Estimates, from a fitted model

Columns: ML-estimated elastic constant C11 [GPa]; ML-estimated total thermal conductivity [W/(m K)]
In0.4Si0.6 | 110 10.8
SnCoW | 300 7.7
Li4Co3F13 | 100 3.19
ErSi3N5 | 340 9.1
HoPd2B2C | 270 14.6
Ta0.8W0.2 | 310 45.8
cubic TaVTe (Im-3m) | 170 5.7
terbium trialuminide | 120 37.5